Estimates, from a fitted model

Table. ML-estimated lattice thermal conductivity κ_L [W m⁻¹ K⁻¹].
Ag0.0099Cu0.0001Bi2TeSe2, 0.86
Nb0.6Zr0.4As, 15.7
TiScCsS4, 1.37
Y0.7Sc0.3N, 10.7
AgFe2S2, 2.53
N0.04C0.96 (#227), 309
SnMgSb2, 4.89
BaCuHgSe3, 0.56
Yb0.94Fe4Sb11.7079As0.3621, 1.23
Nd0.85Fe4P0.96Sb11.04, 1.34
Sc6LuKSe11, 2.73
ZnY2Se4, 2.90
Cu5AgSe12, 1.56
CdNa2Si2S6, 1.25
As3Ca2Mg2, 2.84
SmPtGa, 2.89